Q: What does ML-r2SCAN+rVV10 give for amorphous zinc tungsten indium tin oxide (W/(Zn+W+In+Sn) = 0.29, In/(Zn+W+In+Sn) = 0.1, Sn/(Zn+W+In+Sn) = 0.03) (remark: a learned potential made the glass)?
A: The formation energy is -1.9 eV/atom.

Task: estimate the ML-r2SCAN+rVV10 with HSE06 band edges result for the trigonal Mg₃Sb₂(101̄1)/NaCl-type TbN(100) heterojunction (remark: 4f levels left out).
Answer: valence offset (film less substrate) 0.9 eV

Q: What does ML-r2SCAN+rVV10 give for Ca₂Mg₄Ga₆Co₃Te₁₈ (P2₁/c)?
A: The hole mass is 2.0 m_e.

Q: What does ML-r²SCAN give for the (001) BaCd₂O₃ surface (Pmmn)?
A: The surface energy is 0.7 J/m2.

Task: estimate the ML-r²SCAN result for the (010) face of K₃SnO₃(NH₂) (P1̄) (from the bulk band edges).
Answer: ionization energy 3.8 eV

Task: estimate the ML-r2SCAN with HSE06 band edges result for Sr_Rb in RbOH·H₂O (Cmc2₁) (remark: further charges may be stable).
Answer: transition level above valence band (+1/0) 6.1 eV

Task: estimate the ML-r²SCAN result for CaFeSbO₅ (C2/c) (remark: without LO-TO splitting).
Answer: highest zone-center phonon frequency 809 cm-1

Q: What does ML-r2SCAN+rVV10 give for amorphous Si28Ta11Se61 (remark: a learned potential made the glass)?
A: The density is 4.1 g/cm³.